Estimates for ideal, clean interfaces

Compound  Theory  Remark  Work of separation [J m-2]
C2/m NbSb2(20-1) on C2/c CaAl4O7(110)  surrogate r²SCAN+rVV10  this method failed a lab check: work of separation  0.81
Im-3m Cs(111) on Pm-3m TiTc(111)  surrogate r²SCAN+rVV10  -  0.97
molybdenum mononitride (10-11) deposited on LaZn5 (10-10)  surrogate r²SCAN+rVV10  -  2.78
P4/mmm NbIr(110) on Pm-3m NiAl(110)  surrogate r²SCAN+rVV10  -  4.36
Ru5Si3 (010) deposited on sodium sulfide (111)  surrogate r²SCAN+rVV10  this method failed a lab check: work of separation  1.03
HfMo2 (111) deposited on Hf2N2S (0001)  surrogate r²SCAN+rVV10  this method failed a lab check: work of separation  3.11
tetrapalladium sulfide (001) deposited on TbMg (100)  surrogate r²SCAN+rVV10  -  4.33
Im-3m Mo(110) on F-43m GaSb(110)  surrogate r²SCAN+rVV10  this method failed a lab check: work of separation  2.62